Estimates, from a fitted model

# ML-estimated band-gap energy [eV]; ML-estimated mean atomic volume [Å³ per atom]
GaCl2.25Br0.75 is 5.05 30.4
K2Mo2S2O11 is 3.44 15.19
Nd4Bi2O0.72Te8.28 is 0.33 31.1
Tl6Cr2NiSb2S10 is 0.99 23.7
CuNi0.9Co0.1C4N4 is 2.70 16.57
LaK2In2S7 is 2.62 27.0
Gd2Li7SrB15O30 is 6.13 10.10
Na2Zn0.85Cd0.15Br4 (Pnma, no. 62) is 4.66 29.9
RbCoSi0.9Ge0.1S4 is 2.08 24.5
NaCdBO3 (P-6, no. 174) is 4.00 11.90
EuCr0.5Fe0.5GeO5 is 2.44 12.64
BaAgPS4 is 3.26 24.3
LiVHgS4 is 1.83 22.4
MoS1.35Se0.65 is 1.80 18.48
Zn0.02Mg0.98Ag2SnO4 is 2.60 13.46
TaIn3Cu3Se2S6 is 1.34 21.9